# Predictions of a model fitted to DFT for possibly hypothetical materials (not first-principles results)

Compound, Space group, System, Functional, Result
Ca2AlSbSe5, "Cmc2_1, No. 36", at 300 K, ML-r2SCAN+rVV10, isotopically pure lattice thermal conductivity 0.9 W/(m K)
magnesium thioaluminate (MgAl2S4), "I-4, No. 82", at 300 K, ML-r2SCAN, isotopically pure lattice thermal conductivity 12 W/(m K)
Rb2AcTaP2O10, "P2_1/c, No. 14", -, ML-r2SCAN, mean lattice thermal conductivity with one isotope of each element at 300 K by the Boltzmann equation in r2SCAN 1.0 W/(m K)
Cs2LiPrBr6, "R-3m, No. 166", at 300 K, ML-r2SCAN+rVV10, isotopically pure lattice thermal conductivity 0.4 W/(m K)
InAgBSeS2, "P2_1, No. 4", -, ML-r2SCAN+rVV10, mean lattice thermal conductivity with one isotope of each element at 300 K by the Boltzmann equation in r2SCAN 0.7 W/(m K)
SrAlNbO5, C2/c, at 300 K, ML-r2SCAN, isotopically pure lattice thermal conductivity 4 W/(m K)
CsRbGeTeS2, "C2/m, No. 12", at 300 K, ML-r2SCAN+rVV10, isotopically pure lattice thermal conductivity 0.4 W/(m K)
K3As3N2O13, "P-3, No. 147", -, ML-r2SCAN, mean lattice thermal conductivity with one isotope of each element at 300 K by the Boltzmann equation in r2SCAN 0.9 W/(m K)
LuMnO4, "I4_1/amd, No. 141", at 300 K, ML-r2SCAN+U, isotopically pure lattice thermal conductivity 7 W/(m K)
BaGeBi8Te14, P-3m1, at 300 K, ML-r2SCAN+rVV10, isotopically pure lattice thermal conductivity 0.9 W/(m K)
MoSeS3O3, "P6, No. 168", temperature: 300, ML-r2SCAN, mean lattice thermal conductivity with one isotope of each element at 300 K by the Boltzmann equation in r2SCAN 2.8 W/(m K)
Sc3InTe6, R3, temperature: 300, ML-r2SCAN+rVV10, mean lattice thermal conductivity with one isotope of each element at 300 K by the Boltzmann equation in r2SCAN 1.3 W/(m K)
calcium metaniobate (CaNb2O6), "P-31m, No. 162", temperature: 300, ML-r2SCAN, mean lattice thermal conductivity with one isotope of each element at 300 K by the Boltzmann equation in r2SCAN 5 W/(m K)
GaAlSe3, "Cc, No. 9", -, ML-r2SCAN+rVV10, mean lattice thermal conductivity with one isotope of each element at 300 K by the Boltzmann equation in r2SCAN 6 W/(m K)
K2P2O7, "C2/c, No. 15", at 300 K, ML-r2SCAN, isotopically pure lattice thermal conductivity 0.9 W/(m K)
LuHfO3Br, P21/c, at 300 K, ML-r2SCAN, isotopically pure lattice thermal conductivity 5 W/(m K)